Estimates, from a fitted model

# ML-estimated H_V [GPa]
monoclinic La4Si6Mg7 (C2/m), 4.45
I4mm BaSiIn2Ge, 3.20
TiFeCoNi, 3.46
Nb11Ge8, 8.9
Sc3AlO, 8.4
Ce6H4Ir6O23, 8.6
ErNbB4, 19.2
MgDyCuSe3, 2.33
Dy3Fe14Pt2, 5.9
Nb0.7872Sc0.0328Ta0.1Al1.08, 7.5
In0.9Hg0.1, 0.396
TaBMo, 19.8
Ir3Al, 6.3
HoFe2Si2, 6.8
Ho0.75Yb0.25B6, 24.0
DyB4Ni, 20.1